Estimated by a model fitted to DFT

formula & theory & remark & W_sep [J m⁻²] \\
\hline
Immm V3B4(001) on P42/mnm TiO2(100) & ML-r2SCAN+rVV10 & this method failed a lab check: work of separation & 2.41 \\
P4/nmm AgLaOS(001) on Pnma BiCuS2(001) & ML-r2SCAN+rVV10 & - & 0.85 \\
F-43m GaAs(110) on Fm-3m AgCl(110) & ML-r2SCAN+rVV10 & - & 1.03 \\
ZrGe2 (010)/Nb5N6 (10-10) stack & ML-r2SCAN+rVV10 & - & 3.98 \\
Pbcn W2C(101) on R-3m Ba2NF(0001) & ML-r2SCAN+rVV10 & this method failed a lab check: work of separation & 1.44 \\
P-4m2 InGaSb2(100) [zincblende (110)] on I4/mmm Pr2O2Te(103) & ML-r2SCAN+rVV10 & - & 0.59 \\
Pm-3m VTc(110) on Fm-3m Pb(111) & ML-r2SCAN+rVV10 & - & 2.47 \\
Pm-3m ThRh3(100) on Im-3m Na(110) & ML-r2SCAN+rVV10 & - & 1.7 \\
MgAg (111)/RuB2 (110) stack & ML-r2SCAN+rVV10 & - & 2.44 \\
W2B (211)/cubic CuI (110) stack & ML-r2SCAN+rVV10 & this method failed a lab check: work of separation & 1.64 \\
tetragonal MoO2 (100)/ZrC (100) stack & ML-r2SCAN+rVV10 & - & 1.25 \\
Pnma Ni2Ge(001) on I4/mmm TiAl3(001) & ML-r2SCAN+rVV10 & - & 4.28 \\
Cu2CdSnTe4 (001)/Ca4P2O (001) stack & ML-r2SCAN+rVV10 & - & 0.85 \\
Cu2ZnGeS4 (001)/NdN (100) stack & ML-r2SCAN+rVV10 & - & 1.36 \\
RbNdS2 (10-14)/CaCN2 (01-12) stack & ML-r2SCAN+rVV10 & - & 0.47 \\
Re(0001) on W5Si3(101) (W5Si3 structure) & ML-r2SCAN+rVV10 & this method has passed no lab check, and failed one on pairs that react & 5.04 \\